AuAl₂ (111)/MoTe₂ monolayer by ML-r²SCAN+rVV10 -> unrelaxed work of separation 0.63 J/m²
non-crystalline SiO₂–TiO₂–MgO (38 mol% SiO₂, 33 mol% TiO₂, 29 mol% MgO) by an ML model of a learned potential -> density 3.08 g/cm³
Cu₃Au (110) [Pm3̄m] contact on Ba₂SnO₄ (001) [I4/mmm] by ML-r²SCAN+rVV10 with HSE06 band edges (remark: this method failed a lab check) -> electron barrier 1.22 eV
Cu₅PbSe₈ (R3̄m) by ML-r²SCAN+rVV10 -> formation energy -0.16 eV per atom
LaSc3S4O16 (P-1) by ML-HSE06, on the structure from r²SCAN+rVV10 -> electronic permittivity in HSE06 3.02
SrAg₂GeS₄ (I4̄2m), temperature: 300 by ML-r²SCAN+rVV10 -> mean lattice thermal conductivity with one isotope of each element at 300 K by the Boltzmann equation in r2SCAN 0.78 W/(m K)
Rb₂HgO₂ (Pbcn) by ML-r2SCAN -> bulk modulus 26.3 GPa
ZrSi (010) [Cmcm] contact on HfS₃ (001) [P2₁/m] by ML-r²SCAN+rVV10 with HSE06 band edges (remark: this method failed a lab check) -> electron barrier 0.24 eV
Y2RhCu2 (C2/m) by ML-r2SCAN -> shear modulus 25.6 GPa
CrCu₂Te₄ bilayer by ML-r²SCAN+rVV10 (remark: this method failed a lab check) -> work of separation 0.394 J/m²
BaCa₃Ni₄(SO₄)₈ (C2) by ML-PBEsol+U -> static dielectric constant 8.3
Hf₃Si₂ (100) [P4/mbm] contact on La₂O₃ (0001) [P3̄m1] by ML-r²SCAN+rVV10 with HSE06 band edges (remark: this method failed a lab check) -> electron barrier 1.26 eV
TaMnMg (P6̄2m), paired Mn-on-Ta and Ta-on-Mn antisites, charge: 0 by ML-r2SCAN -> energy to exchange two nearby atoms 0.50 eV
Ti₁₆Al₂PtN₁₁ (Cmc2₁) by ML-r2SCAN -> phonon-limited resistivity at 300 K 79 μΩ cm
SrB₂C₄ (Amm2) by ML-r²SCAN+rVV10 -> bulk modulus 133 GPa
Cu₄IrPb₁₂ (Im3̄m) by ML-PBEsol -> bulk modulus 66 GPa